{"compound": "Li₄MgBe₇Zn₇Si₁₄N₃₀", "space_group": "R3", "method": "ML-r2SCAN meta-GGA", "largest piezoelectric energy harvesting (PEH) figure of merit [GPa]": 0.5}
{"compound": "Ho₃LiSnS₇", "space_group": "P1", "method": "ML-r2SCAN meta-GGA", "largest piezoelectric energy harvesting (PEH) figure of merit [GPa]": 2.3}
{"compound": "ZnMn₂AsO₄", "space_group": "C2", "method": "ML-r2SCAN+U and HSE06", "largest piezoelectric energy harvesting (PEH) figure of merit [GPa]": 8.4}
{"compound": "Ag₂LaYTe₂Se₂", "space_group": "C2", "method": "ML-r2SCAN+rVV10 and r2SCAN", "largest piezoelectric energy harvesting (PEH) figure of merit [GPa]": 1.0}
{"compound": "Zr₃TeI₇", "space_group": "P3m1", "method": "ML-r2SCAN+rVV10 and r2SCAN", "largest piezoelectric energy harvesting (PEH) figure of merit [GPa]": 0.0}
{"compound": "Ba₂CoSi₂Te₇", "space_group": "P4̄2₁m", "method": "ML-r2SCAN+U and HSE06", "largest piezoelectric energy harvesting (PEH) figure of merit [GPa]": 0.1}
{"compound": "MgTi2Zn4AsO9", "space_group": "Pmn21", "method": "ML-r2SCAN+U and HSE06", "largest piezoelectric energy harvesting (PEH) figure of merit [GPa]": 5.6}
{"compound": "AgAlTeSe", "space_group": "I2₁2₁2₁", "method": "ML-r2SCAN meta-GGA", "largest piezoelectric energy harvesting (PEH) figure of merit [GPa]": 0.9}